In place of calculations or measurements, all entries below give a machine-learned model's estimate of what the named method would yield. Some random noise has been added.

For the E_b (neutral pair from neutral constituents, positive = bound) of N on Ge's site next to Ni on Ge's site in zinc-blende SiGe (F-43m, an ordered alloy), surrogate hybrid DFT (HSE06) yields 1.5 eV.
Question: For a complex of the niobium interstitial and the nickel interstitial (Nb(i)–Ni(i)) in diamond-cubic germanium (Fd-3m), what is the pairing energy (neutral pair from neutral constituents, isolated defects minus complex) in surrogate hybrid DFT (HSE06)? Answer: 1.3 eV.
Property: pair binding energy (neutral defects, > 0 is attractive); system: the complex formed by a substitutional manganese impurity at the germanium site and a substitutional scandium impurity at the germanium site in zinc-blende Si<sub>0.5</sub>Ge<sub>0.5</sub> (compositionally ordered alloy); surrogate hybrid DFT (HSE06) value: 0.8 eV.
Based on surrogate hybrid DFT (HSE06), the E$_b$ for neutral pair from neutral constituents (positive if bound) for the Pt–Ga complex (PtGe–GaSi) in zinc-blende Si$_{0.5}$Ge$_{0.5}$ (long-range-ordered alloy) is estimated at about 0.14 eV.
For a vacancy whose nearest neighbours include four Ga in diamond-cubic Ge (Fd-3m) after capturing an extra H atom between lattice sites, we find the surrogate hybrid DFT (HSE06) capture energy (drop in energy on adding one neutral interstitial to the neutral cluster) to be 1.97 eV.
Property: association energy (positive means attraction) for neutral pair from neutral constituents; system: Au on Ge's site next to Pt on Si's site in zinc-blende SiGe (F-43m, an ordered alloy); surrogate hybrid DFT (HSE06) value: 0.5 eV.
We report the surrogate hybrid DFT (HSE06) binding energy of the complex (positive = bound) for neutral defects for vanadium on Ge's site next to W on Ge's site in zinc-blende SiGe (F-43m, an ordered alloy) as 1.29 eV.
The surrogate hybrid DFT (HSE06) result for the interstitial detachment energy (cost of moving the added interstitial far from the cluster, all species neutral) of one Hf atom in an interstitial position held at a vacancy decorated with four Si on adjacent substitutional sites in α-Ge is 3.59 eV.
For the binding energy (positive if they attract) (between neutral defects) for the (W<sub>Si</sub> + Bi<sub>Si</sub>) complex in zinc-blende SiGe (alloy with ordered site occupancy), the surrogate hybrid DFT (HSE06) value is 1.5 eV.
Surrogate hybrid DFT (HSE06) attachment energy (one extra neutral interstitial joining a neutral cluster, positive if bound) for diamond cubic silicon containing the Pd_i defect attached to the vacancy-centred In4V cluster: about 1.53 eV.
With surrogate hybrid DFT (HSE06), the pair binding energy for neutral defects (energy cost of separating the pair) for a ruthenium-for-silicon substitution next to a zinc-for-germanium substitution in zinc-blende GeSi (F-43m, atomically ordered alloy) is 0.56 eV.
